Surrogate-model predictions

Compound & Functional & Remark & Result \\
\hline
Pm-3m HfRu(110) on P6/mmm LaGa2(10-12) & ML-r²SCAN+rVV10 & - & separation work 2.57 J/m² \\
CoAl(110) on SnO(001) (litharge structure) & ML-r²SCAN+rVV10 & this method failed a lab check: a work of adhesion's change between two substrates & ideal work of separation (W$_{sep}$) 1.41 J/m² \\
Ca$_3$PN(100)/Ag$_2$BaGeS$_4$(001) junction & ML-r²SCAN+rVV10 & - & separation work 0.84 J/m² \\
Bi$_2$SiO$_5$(110)/BiOI(001) junction & ML-r²SCAN+rVV10 & - & separation work 0.23 J/m² \\
ZnGa$_2$O$_4$(100)/AgBr(100) junction & ML-r²SCAN+rVV10 & - & separation work 0.8 J/m² \\
CuS$_2$(100)/CoPt(100) junction & ML-r²SCAN+rVV10 & - & separation work 2.75 J/m² \\
Nb$_4$O$_5$(201)/Nd$_2$O$_2$Se(0001) junction & ML-r²SCAN+rVV10 & this method failed a lab check: work of separation & separation work 1.82 J/m² \\
WN(10$\bar{1}$2)/Sb$_2$Se$_3$(100) junction & ML-r²SCAN+rVV10 & this method failed a lab check: work of separation & separation work 2.4 J/m² \\
W$_5$Si$_3$(110)/LiAlSi(110) junction & ML-r²SCAN+rVV10 & this method failed a lab check: work of separation & separation work 2.88 J/m² \\
HfRu(110)/fcc Co(110) junction & ML-r²SCAN+rVV10 & - & separation work 3.87 J/m² \\
AlN(11$\bar{2}$0)/CsS(101) junction & ML-r²SCAN+rVV10 & - & separation work 0.64 J/m² \\
NbGe$_2$(10$\bar{1}$1)/Pd(111) junction & ML-r²SCAN+rVV10 & - & separation work 3.75 J/m² \\